Cs3Ge2Pd4Pt2Rh4 (P6/mmm) / ML-DFT (r2SCAN) / Debye-averaged speed of sound 1.8 km/s
LaFe6Co2As2Pd5 (Immm) / ML-DFT (r2SCAN) / Debye-averaged speed of sound 2.7 km/s
AuIrNbY (Pmmm) / ML-DFT (r2SCAN) / Debye-averaged speed of sound 2.2 km/s
La2ZnSb (P4/mmm) / ML-DFT (r2SCAN) / Debye-averaged speed of sound 2.2 km/s
EuNbSeY (R3m) / ML-r2SCAN+rVV10 / Debye-averaged speed of sound 2.4 km/s
ordered Sc2BiSb0.5As0.5 (P2/m) / ML-r2SCAN+rVV10 / Debye-averaged speed of sound 2.8 km/s
BCuPd2 (P6/mmm) / ML-DFT (r2SCAN) / Debye-averaged speed of sound 2.6 km/s
Ca2CuGa4 (Immm) / ML-DFT (r2SCAN) / Debye-averaged speed of sound 3.1 km/s
Ag3Mg (P4/mmm) / ML-DFT (r2SCAN) / Debye-averaged speed of sound 2.0 km/s
Mg2Zn2Zr3 (C2/m) / ML-DFT (r2SCAN) / Debye-averaged speed of sound 2.8 km/s
Cr4Hf2Sc4Si7Zn2 (P63/mmc) / ML-DFT (r2SCAN) / Debye-averaged speed of sound 4.3 km/s
CeIr2Si (Cmcm) / ML-DFT (r2SCAN) / Debye-averaged speed of sound 2.6 km/s
Ag2CdSe4Si (I-42m) / ML-DFT (r2SCAN) / Debye-averaged speed of sound 1.8 km/s
K2CdPb (Cmcm) / ML-HSE06+D3 / Debye-averaged speed of sound 1.5 km/s
Ir5PtV2 (Amm2) / ML-DFT (r2SCAN) / Debye-averaged speed of sound 3.4 km/s
AsCaSY (R3m) / ML-r2SCAN+rVV10 / Debye-averaged speed of sound 3.8 km/s
CRh5Zr6 (C2/m) / ML-DFT (r2SCAN) / Debye-averaged speed of sound 2.9 km/s
Fe3GaY4 (Pmm2) / ML-DFT (r2SCAN) / Debye-averaged speed of sound 2.5 km/s
Cs4Ho3S8Y (C2) / ML-DFT (r2SCAN) / Debye-averaged speed of sound 2.6 km/s
BiCa4OSb (I4mm) / ML-r2SCAN+rVV10 / Debye-averaged speed of sound 3.0 km/s
GaGePt (F-43m) / ML-DFT (r2SCAN) / Debye-averaged speed of sound 1.6 km/s
AsP2Sc3 (I4/mmm) / ML-DFT (r2SCAN) / Debye-averaged speed of sound 4.6 km/s
C7Ga4Hf20N (Immm) / ML-DFT (r2SCAN) / Debye-averaged speed of sound 3.1 km/s
Mg3Ti2GeN6 (C2/m) / ML-DFT (r2SCAN) / Debye-averaged speed of sound 6.5 km/s
Ti3Pt4Ca2Sb2 (I-42m) / ML-DFT (r2SCAN) / Debye-averaged speed of sound 2.5 km/s
NbRhNi11 (C2/m) / ML-DFT (r2SCAN) / Debye-averaged speed of sound 3.6 km/s
Bi4Co3Mn2 (P42/m) / ML-DFT (r2SCAN) / Debye-averaged speed of sound 1.6 km/s
Y8CS4 (R-3m) / ML-DFT (r2SCAN) / Debye-averaged speed of sound 3.5 km/s
MgUZnMoO6 (R3) / ML-r2SCAN+U / Debye-averaged speed of sound 3.2 km/s
BaC2Hf8N8 (P6/mmm) / ML-DFT (r2SCAN) / Debye-averaged speed of sound 3.7 km/s
GeLiNO (Pca21) / ML-DFT (r2SCAN) / Debye-averaged speed of sound 4.5 km/s
Mg2Ni11Si10Th3 (Cmmm) / ML-DFT (r2SCAN) / Debye-averaged speed of sound 3.6 km/s